Surrogate-model predictions

Q: What does surrogate r²SCAN+rVV10 give for a Pt$_{2}$Si$_{3}$ (0001)/Ca$_{4}$P$_{2}$O (101) junction (remark: this method failed a lab check: work of separation)?
A: The W$_{sep}$ is 1.7 J/m².

Task: estimate the surrogate r²SCAN+rVV10 result for Pm-3n Nb3Te(110) on Pnma Fe3C(010).
Answer: W$_{sep}$ 4.6 J/m²